ML estimates (not simulated directly)

[ML-r2SCAN meta-GGA] Ni5Ga8 (space group I-43m): plasma frequency = 3.76 eV
[ML-HSE06 hybrid DFT] magnesium ditelluride (space group P4212), interstitial hydrogen (H_i) (remark: further charges may be stable): E(+/0) - E_VBM = 0.72 eV
[ML-r2SCAN meta-GGA] largely disordered Tl3Ir/amorphous ZrO2 interface (remark: a learned potential made the glass): work of separation W_sep without relaxation = 0.50 J/m^2
[ML-r2SCAN meta-GGA] AgSeO4 (space group Pnma): formation enthalpy = -0.48 eV per atom
[ML-r2SCAN+rVV10 with HSE06 band edges] Ti2AlN(0001) on top of Cu2CdGeSe4(001) (remark: this method failed a lab check): n-type Schottky barrier = 0.39 eV
[ML-r2SCAN+rVV10] MgAl2TeSe3 (space group Pnma), (010) surface: surface formation energy = 0.51 J/m^2
[ML-r2SCAN+rVV10] Sn4Po3S (space group P-1) (remark: without LO-TO splitting): highest phonon wavenumber at q = 0 (without LO–TO splitting) = 198 cm-1
[ML-r2SCAN and HSE06] Sr2CaMoO6 (space group P21/c): static relative permittivity = 23.3
[ML-r2SCAN+rVV10 with HSE06 band edges] 1L-α-In2Se3 (octahedral In down) contacted by MoSi2(110) (remark: this method failed a lab check): n-type Schottky barrier = -0.52 eV
[ML-r2SCAN+rVV10] a-In0.68Zn0.21W0.06Mg0.05O1.46 (remark: a learned potential made the glass): formation energy = -1.83 eV per atom
[an ML model of the study of adsorption in HSE06+D4 (starting from r2SCAN's structures)] Sb4Te2Se (space group R-3m), (01-15) surface: HSE06+D4 adsorption energy of oxygen = 1.08 eV
[ML-HSE06 + SOC] In0.5625Ga0.4375As0.9375P0.0625/GaAs0.5625Sb0.4375 heterojunction, strained to GaAs (110) (remark: this method failed a lab check): VBO (first layer − the second layer) = -0.38 eV
[ML-r2SCAN meta-GGA] Cu4O (space group Fmmm): plasma frequency = 2.59 eV
[ML-r2SCAN+U on a learned potential's paths] La2NiHfO6 (space group F222), La migration by the vacancy mechanism, charge: 3, path: the easiest: migration energy ΔEm = 3.15 eV
[ML-HSE06 hybrid DFT] BaB6Te4N4 (space group C2/c): formation enthalpy = -0.98 eV per atom
[ML-r2SCAN meta-GGA] V4CuB2 (space group Cmcm), neutral boron vacancy (Vac_B), B-rich: formation energy E_f = 3.11 eV
[ML-r2SCAN meta-GGA] CuAlGeS4 (space group I-4): estimated Eg = 2.02 eV
[ML-r2SCAN+U] PrYFe6B8O24 (space group R32): bulk modulus B = 171 GPa
[ML-r2SCAN+rVV10] Cs4HI2F (space group P2/m): conduction-band effective mass = 0.69 m_e
[ML-r2SCAN+rVV10] Ca3MgTe6Se (space group Fd-3m), (110) face: ionization potential (IP) = 4.75 eV
[ML-r2SCAN meta-GGA] amorphous Sn64Zn32Zr4 oxide (remark: a learned potential made the glass): static relative permittivity εr = 15.0
[ML-HSE06 hybrid DFT] amorphous As43Ge11Sb12Te25Se9 (remark: a learned potential made the glass): estimated band gap (tail states excluded) = 1.46 eV
[ML-r2SCAN meta-GGA] Na7SiP7S16 (space group C2/c): static relative permittivity = 7.7
[ML-r2SCAN meta-GGA] NiAsTe (space group Pmn21): formation enthalpy = -0.19 eV per atom